Learned estimates of DFT results for real and hypothetical materials.

At the ML-r2SCAN+rVV10 level, the iridium ditelluride/ML phosphorene junction shows an unrelaxed work of adhesion of 0.3 J/m².
According to ML-r2SCAN+rVV10, the gold (110)/ML bismuth oxybromide junction has an unrelaxed work of adhesion of 0.5 J/m².
According to ML-r2SCAN+rVV10, the Nb2CS2/ML antimonene junction has an unrelaxed work of adhesion of 0.3 J/m².
According to ML-r2SCAN+rVV10, the rhodium ditelluride/ML MoSSe (Se side down) junction has an unrelaxed work of adhesion of 0.3 J/m².
At the ML-r2SCAN+rVV10 level, the iron (110)/ML indium monoselenide junction shows an unrelaxed work of adhesion of 2.3 J/m².
At the ML-r2SCAN+rVV10 level, the vanadium nitride (100)/ML gallium telluride junction shows an unrelaxed work of adhesion of 0.4 J/m².
At the ML-r2SCAN+rVV10 level, the tantalum (100)/ML zirconium diselenide junction shows an unrelaxed work of adhesion of 2.5 J/m².
According to ML-r2SCAN+rVV10, monolayer MoSSe (Se side down) on Pb(100) has an unrelaxed work of adhesion of 0.4 J/m².
At the ML-r2SCAN+rVV10 level, the Pt3Sn (111)/ML germanium selenide junction shows an unrelaxed work of adhesion of 1.7 J/m².
At the ML-r2SCAN+rVV10 level, the titanium (11-20)/ML indium monoselenide junction shows an unrelaxed work of adhesion of 5.7 J/m².
At the ML-r2SCAN+rVV10 level, the thallium (10-10)/ML MoSSe (S side down) junction shows an unrelaxed work of adhesion of 0.5 J/m².
At the ML-r2SCAN+rVV10 level, the palladium (111)/ML arsenene junction shows an unrelaxed work of adhesion of 2.0 J/m².
At the ML-r2SCAN+rVV10 level, monolayer h-BN on TiS2 shows an unrelaxed work of adhesion of 0.3 J/m².
According to ML-r2SCAN+rVV10, monolayer WSSe (Se side down) on Al(111) has an unrelaxed work of adhesion of 0.4 J/m².
At the ML-r2SCAN+rVV10 level, the cobalt disilicide (111)/ML molybdenum diselenide junction shows an unrelaxed work of adhesion of 0.4 J/m².
At the ML-r2SCAN+rVV10 level, the osmium (0001)/ML titanium trisulfide junction shows an unrelaxed work of adhesion of 3.0 J/m².